a-As39Ta43S18 by ML-r2SCAN with HSE06's shift (remark: a learned potential made the glass; this method failed a lab check) → estimated optical band gap (Tauc) 2.24 eV